(Mg,Li)Ox-inserted amorphous SiO2/HfO2 (inserted cations: 75% Mg, 25% Li) by ML-DFT (r2SCAN) (remark: a learned potential made the glass; this method failed a lab check; the HfO2 is largely crystalline) → ΔVt -0.532 V
(Pm,Mg)Ox-inserted amorphous SiO2/HfO2 (inserted cations: 75% Pm, 25% Mg) by ML-DFT (r2SCAN) (remark: a learned potential made the glass; this method failed a lab check; the HfO2 is largely crystalline) → ΔVt -0.521 V
(Rb,Lu)Ox-inserted amorphous SiO2/HfO2 (inserted cations: 50% Rb, 50% Lu) by ML-DFT (r2SCAN) (remark: a learned potential made the glass; this method failed a lab check; the HfO2 is largely crystalline) → ΔVt -1.144 V
(Ag,Sr)Ox-inserted amorphous SiO2/HfO2 (inserted cations: 50% Ag, 50% Sr) by ML-DFT (r2SCAN) (remark: a learned potential made the glass; this method failed a lab check; the HfO2 is largely crystalline) → ΔVt -1.169 V